ML estimates for possibly hypothetical materials (not first-principles results).

compound, symmetry, system, method, remark, result
Al(100) contact to Ca₂AsI(0001), -, -, ML-r2SCAN+rVV10 with HSE06 band edges, this method failed a lab check, E_c − E_F at the interface 1.05 eV
Mg₂RhPt₅, Pbam, -, ML-DFT (r2SCAN), -, incompressibility 201 GPa
Ag₁₆Zn₇VZr₈Te₈Se₂₄, Cm, -, ML-r2SCAN+rVV10, -, estimated electronic band gap 0.47 eV
La₄O₄(O₂)₃, C2/m, -, ML-r2SCAN+rVV10, -, CBM effective mass 1.32 m0
UCl₃F, C2/m, -, ML-r2SCAN+rVV10, -, ΔH_f -2.63 eV/atom
amorphous As33Si11Ge56, -, -, ML-hybrid DFT (HSE06), a learned potential made the glass, estimated bandgap energy with band tails omitted 1.63 eV
Cd(0001) coating on Mo₂B(101), -, -, ML-r2SCAN+rVV10, this method failed a lab check, reversible work per unit area to separate the interface into two free surfaces 2.52 J/m2
Ba₁₄Na₃Zn₇Sb₁₄As, P2₁, -, ML-DFT (r2SCAN), -, m_h* 0.71 m0
Si₃Ge(210) [diamond structure (310)]/AgInS₂(110) heterojunction, -, -, ML-r2SCAN+rVV10 with HSE06 band edges, -, valence band step from AgInS₂ to Si₃Ge 1.16 eV
Zr₂Be₂Te₃SeS₈, Pc, -, ML-r2SCAN+rVV10, -, incompressibility 31.3 GPa
Pr₂Sm₄Te₂O₇, P-1, "point defect B(O), in the growth that favours it most", ML-r2SCAN with HSE06 band edges, further charges may be stable, formation energy (E_F = E_g/2) 3.75 eV
amorphous Ge₀.₂₄Te₀.₁₉Se₀.₅₇, -, -, ML-r2SCAN+rVV10, a learned potential made the glass, Young's modulus of elasticity 15.0 GPa
amorphous Ta₀.₇₂Na₀.₂₈O₁.₉₄, -, -, ML-r2SCAN+rVV10, a learned potential made the glass, Young's modulus of elasticity 75 GPa
Fr₂PdCl₅, P4/mmm, -, ML-r2SCAN+rVV10, -, CBM effective mass 0.33 m0
NiZrTe₂, P3m1, -, ML-hybrid DFT (HSE06), -, estimated electronic band gap 0.08 eV
CsRbNaYbBr₆, P-1, -, ML-r2SCAN+rVV10, -, CBM effective mass 34 m0
Bi₂Rh₄NiAs₃, P-4m2, -, ML-DFT (r2SCAN), -, estimated electronic band gap 0.00 eV
MgCl₂(0001)/BaCO₃(100) heterojunction, -, -, ML-r2SCAN+rVV10 with HSE06 band edges, -, valence band step from BaCO₃ to MgCl₂ -2.20 eV
CaH2P2O7, C2/c, "neutral H vacancy, H-rich", ML-DFT (r2SCAN), -, formation energy E_f 4.07 eV
K₇Mo₃O₁₃, P1, -, ML-r2SCAN+U and HSE06, -, low-frequency dielectric constant 6.7
KNa₁₃LaTcSi₄O₂₀, P1, -, ML-GW (G₀W₀@HSE06), -, estimated electronic band gap 4.02 eV
BiTe2, P-3m1, -, ML-rev-vdW-DF2, -, ΔH_f -0.05 eV/atom
K0.5Ag0.5TaO3/Ba0.5Pb0.5TiO3 on BiLuO3(001), -, -, an ML model of a dielectric-dependent hybrid + SOC, this method failed a lab check, valence band step from Ba₀.₅Pb₀.₅TiO₃ to K₀.₅Ag₀.₅TaO₃ -0.42 eV
Cu(110) contact to monolayer ZrNCl, -, -, ML-r2SCAN+rVV10 with HSE06 band edges, this method failed a lab check, E_c − E_F at the interface 0.05 eV
amorphous In60Zn24Sn10W6 oxide, -, -, ML-r2SCAN+rVV10, a learned potential made the glass, energy of formation from the elements -1.78 eV/atom
Ca₂CuZn₄Ga₃, P-4m2, -, ML-DFT (r2SCAN), -, incompressibility 68 GPa
InAl₂C, P6₃/mmc, -, "ML-r2SCAN, from the Fermi surface", -, average unscreened plasma frequency 5.80 eV
amorphous As₀.₁₆Te₀.₅₂Se₀.₃₂, -, -, ML-r2SCAN+rVV10, a learned potential made the glass, Young's modulus of elasticity 17.2 GPa
Sr₂TeF₂, I4/mmm, "point defect As(Te), in the growth that favours it most", ML-r2SCAN with HSE06 band edges, further charges may be stable, formation energy (E_F = E_g/2) 0.26 eV
Y₀.₉Pd₀.₁O₁.₅₅/4H-SiC gate stack, -, -, ML-r2SCAN with hybrid band edges, a learned potential made the glass; this method failed a lab check, conduction band step from 4H-SiC to Y₀.₉Pd₀.₁O₁.₅₅ -0.26 eV
Ba6Tl3Fe2BiO15, C2/c, "(010) surface, from the bulk band edges", ML-hybrid DFT (HSE06), -, ionization energy 4.15 eV
Al₀.₉P₀.₁O₁.₆/4H-SiC gate stack, -, -, ML-r2SCAN with hybrid band edges, a learned potential made the glass; this method failed a lab check, conduction band step from 4H-SiC to Al₀.₉P₀.₁O₁.₆ 1.34 eV